Estimates, from a fitted model

# ML-estimated electron affinity [eV]; ML-estimated formation enthalpy [eV/at.]; ML-estimated isotropic shear modulus [GPa]; ML-estimated bandgap [eV]; ML-estimated Debye temperature θ_D [K]
Ag2Se4SnSr: 4.34 -0.78 14.3 1.23 160
cubic Br3H5N2SnSr (#221): 2.61 -0.9 9.6 3.19 190
As6C6NaRb2Rh: 2.70 0.23 9.3 2.48 180
Bi4K10Te13Tm: 3.11 -0.9 10.0 0.98 140
Hg4S10SiSn2: 4.71 -0.44 15.8 2.16 180
La2Se4Sr4Te3: 2.80 -2.1 24.1 2.11 210
C4CdN4NiSe4: 3.53 0.25 8.3 2.81 170
Cs2.94La0.06Sb: 0.58 -0.54 5.4 1.39 110